Surrogate-model predictions

Crystal; Space group; System; Theory; Migration barrier [eV]
cuprite cuprous oxide; -; vanadium interstitial migration, charge state +4; ML-estimated r2SCAN meta-GGA; 0.82
germanium; -; Co interstitial migration, charge state 0; ML-predicted HSE06 hybrid DFT; 0.13
zinc telluride; -; migration of the I_Te–V_Te pair, charge state +1; surrogate r2SCAN meta-GGA; 2.01
θ-alumina; -; As interstitial migration, charge state +1; ML-predicted HSE06 hybrid DFT; 0.43
aluminum nitride; -; Pt interstitial migration, charge state +2; ML-r2SCAN meta-GGA; 1.6
3C-silicon carbide; -; migration of the Cl_Si–V_Si pair, charge state +2; ML-predicted HSE06 hybrid DFT; 6.03
bixbyite scandium oxide; -; Co interstitial migration, charge state +1; ML-predicted r2SCAN meta-GGA; 1.5
GaP; F-43m; Hf migration by the interstitial mechanism, zinc-blende, charge +4; ML-estimated r2SCAN meta-GGA; 2.26
zinc-blende ZnS; -; migration of the W_Zn–V_Zn pair, charge state +2; estimated r2SCAN meta-GGA; 2.03
wurtzite beryllium oxide; -; Sr interstitial migration, charge state +2; ML-estimated r2SCAN meta-GGA; 1.53
magnesium oxide; -; Cl interstitial migration, charge state +3; estimated r2SCAN meta-GGA; 1.77
zinc selenide; -; Sn interstitial migration, charge state 0; ML-predicted r2SCAN meta-GGA; 0.71